Neural-network predictions for materials that may not exist (not simulated directly).

At the ML-r2SCAN meta-GGA level, Rb3La8Ta3Zn4Cu2Pt4 in C2/m, monoclinic shows a B_0 of 27.7 GPa.
At the ML-r2SCAN meta-GGA level, TmRhZn in Pnma, orthorhombic shows a B_0 of 117 GPa.